compound  method  remark  Ev(first layer) - Ev(second layer) [eV]
In0.8125Ga0.1875As–In0.5Ga0.5As0.5Sb0.5 heterointerface, pseudomorphic on In0.8125Al0.1875As(001)  ML-HSE06 + spin-orbit coupling  this method failed a lab check  -0.41
Al0.125Ga0.875As0.625P0.375/In0.0625Al0.9375As on GaSb(001)  ML-HSE06 + spin-orbit coupling  this method failed a lab check  0.39
Si0.71875Ge0.1875Sn0.09375/In0.3125Ga0.6875As on GaAs(001)  ML-HSE06 + spin-orbit coupling  this method failed a lab check  0.02
In0.0625Ga0.9375Sb/In0.5Al0.5As0.3125Sb0.6875 on InP0.625Sb0.375(001)  ML-HSE06 + spin-orbit coupling  this method failed a lab check  0.33
In0.8125Al0.1875As0.6875P0.3125–In0.5625Al0.4375As0.9375P0.0625 heterointerface, pseudomorphic on GaAs0.5Sb0.5(001)  ML-HSE06 + spin-orbit coupling  this method failed a lab check  0.08
Ge0.9375Sn0.0625–cadmium sulfide heterointerface, pseudomorphic on Si(001)  ML-HSE06 + spin-orbit coupling  this method failed a lab check  2.00
In0.125Ga0.875As0.125Sb0.875–Al0.9375Ga0.0625Sb heterointerface, pseudomorphic on GaSb(110)  ML-HSE06 + spin-orbit coupling  this method failed a lab check  0.36
In0.0625Ga0.9375P/AlAs on InP(001)  ML-HSE06 + spin-orbit coupling  this method failed a lab check  0.34
InAs0.8125P0.1875–InAs0.875P0.125 heterointerface, pseudomorphic on InAs0.5625P0.4375(001)  ML-HSE06 + spin-orbit coupling  this method failed a lab check  -0.03
In0.5Ga0.5As–GaAs0.3125Sb0.6875 heterointerface, pseudomorphic on InP(001)  ML-HSE06 + spin-orbit coupling  this method failed a lab check  -0.56
Al0.25Ga0.75As–In0.5Al0.5As heterointerface, pseudomorphic on GaSb(001)  ML-HSE06 + spin-orbit coupling  this method failed a lab check  0.32
Hg0.625Mg0.375Te–Cd0.25Mg0.75Te heterointerface, pseudomorphic on CdTe(110)  ML-HSE06 + spin-orbit coupling  this method failed a lab check  0.57
aluminum arsenide–GaAs0.875Sb0.125 heterointerface, pseudomorphic on GaAs(110)  ML-HSE06 + spin-orbit coupling  this method failed a lab check  -0.82
MgS0.5625Se0.3125Te0.125/Zn0.625Cd0.375Se on GaSb(110)  ML-HSE06 + spin-orbit coupling  this method failed a lab check  -0.52
Si0.03125Ge0.96875–In0.375Al0.625P heterointerface, pseudomorphic on Ge(110)  ML-HSE06 + spin-orbit coupling  this method failed a lab check  1.40
Zn0.75Mg0.25S0.4375Te0.5625–In0.125Ga0.875As0.125Sb0.875 heterointerface, pseudomorphic on InP(001)  ML-HSE06 + spin-orbit coupling  this method failed a lab check  -1.36
In0.5Ga0.5As–In0.5625Al0.4375P heterointerface, pseudomorphic on AlAs(001)  ML-HSE06 + spin-orbit coupling  this method failed a lab check  0.87
Si0.125Ge0.875–Si0.6875Ge0.3125 heterointerface, pseudomorphic on Si(001)  ML-HSE06 + spin-orbit coupling  this method failed a lab check  0.59
Ge0.90625Sn0.09375–In0.125Al0.5625Ga0.3125As0.75P0.25 heterointerface, pseudomorphic on AlAs0.5625P0.4375(001)  ML-HSE06 + spin-orbit coupling  this method failed a lab check  1.23
magnesium sulfide–Al0.25Ga0.75As heterointerface, pseudomorphic on GaAs(001)  ML-HSE06 + spin-orbit coupling  this method failed a lab check  -2.35
Al0.0625Ga0.9375As0.4375Sb0.5625–In0.9375Ga0.0625P heterointerface, pseudomorphic on AlP(001)  ML-HSE06 + spin-orbit coupling  this method failed a lab check  1.05
InAs0.0625P0.9375–indium phosphide heterointerface, pseudomorphic on In0.375Al0.625As(001)  ML-HSE06 + spin-orbit coupling  this method failed a lab check  0.05
AlAs0.9375Sb0.0625–GaAs0.125Sb0.875 heterointerface, pseudomorphic on InP(001)  ML-HSE06 + spin-orbit coupling  this method failed a lab check  -1.09
In0.4375Al0.4375Ga0.125Sb–MgS0.5Te0.5 heterointerface, pseudomorphic on GaAs0.125Sb0.875(001)  ML-HSE06 + spin-orbit coupling  this method failed a lab check  1.76